LiBr·H₂O (No. 63), Br_O, in the growth environment that most promotes this defect | ML-r2SCAN with HSE06 band edges (remark: further charges may be stable) | formation energy with the Fermi level at midgap 3.09 eV
zinc-blende MgTe, Hᵢ | an ML model of the study of a defect (r2SCAN+rVV10, against HSE06's band edges, with one trapped carrier's self-interaction removed) (remark: further charges may be stable) | defect formation energy (DFE) with EF at the center of the band gap, under defect-favoring growth conditions 1.96 eV
MgSnO3 (Cmcm), O vacancy, in the growth that favours it most | ML-r2SCAN with HSE06 band edges (remark: further charges may be stable) | formation energy with the Fermi level at midgap 0.11 eV
BaSb₂O₆ (No. 162), Ca_Ba, in the growth environment that most promotes this defect | ML-r2SCAN with HSE06 band edges (remark: further charges may be stable) | formation energy with the Fermi level at midgap 0.76 eV
BaSeO3 (R-3m), interstitial Ba, in the growth that favours it most | ML-r2SCAN with HSE06 band edges (remark: further charges may be stable) | formation energy with the Fermi level at midgap 5.13 eV
Cu₂CdSnTe₃S (No. 8), Agᵢ, in the growth environment that most promotes this defect | ML-r2SCAN+rVV10 with HSE06 band edges (remark: further charges may be stable) | formation energy with the Fermi level at midgap 0.95 eV
AlIn₂Ag₂BTe₇ (No. 82), B_In, in the growth environment that most promotes this defect | ML-r2SCAN+rVV10 with HSE06 band edges (remark: further charges may be stable) | formation energy with the Fermi level at midgap 1.06 eV
Sc2Se3 (Fddd), interstitial H, in the growth that favours it most | ML-r2SCAN with HSE06 band edges (remark: further charges may be stable) | formation energy with the Fermi level at midgap 1.41 eV
Mg₂SiO₄ (No. 62), Al_Mg, in the growth environment that most promotes this defect | ML-r2SCAN with HSE06 band edges (remark: further charges may be stable) | formation energy with the Fermi level at midgap -0.24 eV
Tm₆UO₁₂ (No. 148), Co_U, in the growth environment that most promotes this defect | ML-r2SCAN with HSE06 band edges (remark: further charges may be stable) | formation energy with the Fermi level at midgap 3.01 eV
Mg₂Sn₃O₈ (No. 186), Hᵢ | an ML model of the study of a defect (r2SCAN, against HSE06's band edges) (remark: further charges may be stable) | defect formation energy (DFE) with EF at the center of the band gap, under defect-favoring growth conditions -0.55 eV
FrRhF4 (Amm2), interstitial H, in the growth that favours it most | ML-r2SCAN with HSE06 band edges (remark: further charges may be stable) | formation energy with the Fermi level at midgap 1.12 eV
Ag2Ga2Se3S (C2), interstitial H | an ML model of the study of a defect (r2SCAN, against HSE06's band edges) (remark: further charges may be stable) | defect formation energy (DFE) with EF at the center of the band gap, under defect-favoring growth conditions 1.37 eV
B₂AlSb₃ (No. 119), Sb_B, in the growth environment that most promotes this defect | ML-r2SCAN+rVV10 with HSE06 band edges (remark: further charges may be stable) | formation energy with the Fermi level at midgap 2.32 eV
CaIr₂O₅ (No. 55), La_Ca, in the growth environment that most promotes this defect | ML-r2SCAN with HSE06 band edges (remark: further charges may be stable) | formation energy with the Fermi level at midgap 0.26 eV
ordered Mg₀.₄Cd₀.₆Se (No. 119), Li_Cd | an ML model of the study of a defect (r2SCAN+rVV10, against HSE06's band edges, with one trapped carrier's self-interaction removed) (remark: further charges may be stable) | defect formation energy (DFE) with EF at the center of the band gap, under defect-favoring growth conditions 0.35 eV
Ca₃(BO₃)₂ (No. 167), Ba_Ca, in the growth environment that most promotes this defect | ML-r2SCAN with HSE06 band edges (remark: further charges may be stable) | formation energy with the Fermi level at midgap 0.90 eV
AsO₂ (No. 62), Alᵢ, in the growth environment that most promotes this defect | ML-r2SCAN+rVV10 with HSE06 band edges (remark: further charges may be stable) | formation energy with the Fermi level at midgap 4.03 eV
Cu₂ZnSiTeS₃ (No. 1), V_Zn, in the growth environment that most promotes this defect | ML-r2SCAN+rVV10 with HSE06 band edges (remark: further charges may be stable) | formation energy with the Fermi level at midgap 0.28 eV
LuNbO₄ (No. 13), Ge_Nb, in the growth environment that most promotes this defect | ML-r2SCAN with HSE06 band edges (remark: further charges may be stable) | formation energy with the Fermi level at midgap -0.13 eV
MgSnAsP (Cc), Mn on Mg's site, in the growth that favours it most | ML-r2SCAN with HSE06 band edges (remark: further charges may be stable) | formation energy with the Fermi level at midgap 0.29 eV
BeInSiBN₄ (No. 82), Naᵢ | an ML model of the study of a defect (r2SCAN, against HSE06's band edges, with one trapped carrier's self-interaction removed) (remark: further charges may be stable) | defect formation energy (DFE) with EF at the center of the band gap, under defect-favoring growth conditions 5.70 eV
Ga2O3 (C2/m), Fe on Ga's site, in the growth that favours it most | ML-r2SCAN with HSE06 band edges (remark: further charges may be stable) | formation energy with the Fermi level at midgap 0.28 eV
TiBe₂O₄ (No. 135), Be_Ti, in the growth environment that most promotes this defect | ML-r2SCAN with HSE06 band edges (remark: further charges may be stable) | formation energy with the Fermi level at midgap 2.13 eV
tetragonal CaWO₄, La_Ca, in the growth environment that most promotes this defect | ML-r2SCAN with HSE06 band edges (remark: further charges may be stable) | formation energy with the Fermi level at midgap -1.15 eV
Ca5O4S (R-3m), N on O's site | an ML model of the study of a defect (r2SCAN, against HSE06's band edges, with one trapped carrier's self-interaction removed) (remark: further charges may be stable) | defect formation energy (DFE) with EF at the center of the band gap, under defect-favoring growth conditions 0.68 eV
CrHf₇Zr₈O₃₂ (No. 121), V_O, in the growth environment that most promotes this defect | ML-r2SCAN with HSE06 band edges (remark: further charges may be stable) | formation energy with the Fermi level at midgap -0.15 eV
Zn₂GeO₄ (No. 11), Zn_Ge, in the growth environment that most promotes this defect | ML-r2SCAN with HSE06 band edges (remark: further charges may be stable) | formation energy with the Fermi level at midgap 3.60 eV
Ag₂InBSe₄ (No. 82), V_B, in the growth environment that most promotes this defect | ML-r2SCAN with HSE06 band edges (remark: further charges may be stable) | formation energy with the Fermi level at midgap 1.33 eV
PtSi₃P₂ (No. 1), C_P, in the growth environment that most promotes this defect | ML-r2SCAN with HSE06 band edges (remark: further charges may be stable) | formation energy with the Fermi level at midgap 1.72 eV
alpha-Mg₂C₃, Agᵢ, in the growth environment that most promotes this defect | ML-r2SCAN with HSE06 band edges (remark: further charges may be stable) | formation energy with the Fermi level at midgap 3.40 eV
SbP₂S₆ (No. 84), Se_S, in the growth environment that most promotes this defect | ML-r2SCAN with HSE06 band edges (remark: further charges may be stable) | formation energy with the Fermi level at midgap 0.01 eV